Formula & Space group & Theory & Remark & Highest Γ-point phonon frequency [cm^-1] \\
\hline
Mg$_{25}$Cs$_2$H$_{52}$ & I$\bar{4}$2m & ML-DFT-r2SCAN & without LO-TO splitting & 1553 \\
Mg2ZnH12N6 & P321 & ML-DFT-r2SCAN & without LO-TO splitting & 3618 \\
Sn$_3$PbO$_8$ & P2 & ML-r2SCAN+U & without LO-TO splitting & 728 \\
NiGd$_4$Ge$_3$O$_{13}$ & P6$_3$ & ML-DFT-r2SCAN & without LO-TO splitting & 840 \\